Rough figures, taken from calculations and perturbed at random.

For trigonal Nd2O2Se(0001) covered by tetragonal TlInTe2(110) (remark: 4f levels left out), the approximate r2SCAN+rVV10 with HSE06 band edges valence band offset of TlInTe2 with respect to Nd2O2Se is about 0.15 eV.
Using approximate r2SCAN+rVV10 with HSE06 band edges, we find that the valence band offset of NiO with respect to RuP2 for Fm-3m NiO(100) on Pnnm RuP2(101) is about -1.2 eV.
Estimated valence band offset of As2Se3 with respect to AgAlSe2 for tetragonal AgAlSe2(101) covered by monoclinic As2Se3(010) (approximate r2SCAN+rVV10 with HSE06 band edges): about -0.04 eV.
For orthorhombic BaCO3(101) covered by cubic AlP(100), approximate r2SCAN+rVV10 with HSE06 band edges gives the valence band offset of AlP with respect to BaCO3 as 3.09 eV.
For a system consisting of TiO2(110) [P42/mnm] covered by zircon-type HfSiO4(100), the approximate r2SCAN+rVV10 with HSE06 band edges valence band offset of HfSiO4 with respect to TiO2 is -2.1 eV.
When sulvanite-type Cu3TaTe4(110) covered by cubic InP(110) is treated with approximate r2SCAN+rVV10 with HSE06 band edges, the valence band offset of InP with respect to Cu3TaTe4 is -0.3 eV.
